Crystal  Symmetry  Functional  Size of hydrostatic d [pC/N]
CV2O6  Cm  ML-r2SCAN+U and HSE06  11.7
Zn₂SiTe₃As₄S₄  Imm2, orthorhombic  ML-r2SCAN  5.9
potassium tin selenide K₄SnSe₄  P4̄2₁c, tetragonal  ML-r2SCAN  0.9
La₂SeOF₂  P4mm, tetragonal  ML-r2SCAN  1.9
Cd₇In₂Si₇Se₇S₅  P2₁, monoclinic  ML-r2SCAN+rVV10 and r2SCAN  1.7
silver magnesium tin sulfide Ag₂MgSnS₄  Pmn2₁, orthorhombic  ML-r2SCAN  0.6
Y₃V₃GaPS₁₆  Cc, monoclinic  ML-r2SCAN+rVV10 and r2SCAN  5.9
Th₃P₄ (thorium(IV) phosphide)  I4̄3d, cubic  ML-r2SCAN+rVV10 and r2SCAN  0.0
magnesium iridium oxide Mg₃Ir₂O₉  Cc, monoclinic  ML-r2SCAN  2.7
AlAsSe₄  P4̄2c, tetragonal  ML-r2SCAN+rVV10 and r2SCAN  0.1
aluminum gallium silver sulfide Al₄Ga₃Ag₁₅S₁₈  P1, triclinic  ML-r2SCAN  0.5
SrPbTeO6  P312  ML-r2SCAN  0.1
AgBeInSe3  Cm  ML-r2SCAN+rVV10 and r2SCAN  0.7
nickel zinc oxide NiZn₂O₃  Imm2, orthorhombic  ML-r2SCAN  0.2
SeNb₂O₆  Cc, monoclinic  ML-r2SCAN  16.1
calcium zinc cadmium selenide CaZn₂Cd₂Se₅  I4̄m2, tetragonal  ML-r2SCAN+rVV10 and r2SCAN  0.0
KBe₄SbO₇  P6₃mc, hexagonal  ML-r2SCAN  0.1
barium zinc iridium fluoride Ba₇ZnIr₈F₄₈  P1, triclinic  ML-r2SCAN  1.0
BaSnTeO6  P312  ML-r2SCAN  0.0
tantalum tungsten oxide TaWO₅  Cm, monoclinic  ML-r2SCAN+U and HSE06  6.7
KLaGeTe4  P21  ML-r2SCAN+rVV10 and r2SCAN  8.3
calcium zinc fluoride Ca₄Zn₃F₁₄  P6̄2m, hexagonal  ML-r2SCAN  0.0
MgAl₂TeS₃  P1, triclinic  ML-r2SCAN+rVV10 and r2SCAN  0.7
strontium tantalum fluoride SrTa₂F₁₂  C2, monoclinic  ML-r2SCAN+rVV10 and r2SCAN  0.7
Ba₂MnTe₂F₂  P4̄m2, tetragonal  ML-r2SCAN and HSE06  0.2
CaSnTeO₆  P312, trigonal  ML-r2SCAN  0.0
zinc mercury lead sulfide Zn₁₅Hg₃Pb₂S₂₀  C2, monoclinic  ML-r2SCAN+rVV10 and r2SCAN  1.3
VSeO₅  Cc, monoclinic  ML-r2SCAN+U and HSE06  14.5
AsMoO₅  Cm, monoclinic  ML-r2SCAN+U and HSE06  10.2
barium silver arsenide BaAgAs  P6̄m2, hexagonal  ML-r2SCAN+rVV10 and r2SCAN  0.0
ordered MgTe₀.₇₅S₀.₂₅  Pmm2, orthorhombic  ML-r2SCAN+rVV10 and r2SCAN  0.2
magnesium cadmium zinc sulfide Mg₂CdZn₂S₅  I4̄m2, tetragonal  ML-r2SCAN+rVV10 and r2SCAN  0.0